Estimated by a model fitted to DFT

Task: estimate the ML-HSE06 result for Co at an interstitial site adjacent to an interstitial Ni atom in polar orthorhombic HfO2.
Answer: fixed-charge binding energy (q = +5) -0.92 eV